According to ML-r2SCAN, rhombohedral STe4Y5 in R-3m has an elastic modulus (E) of 86 GPa.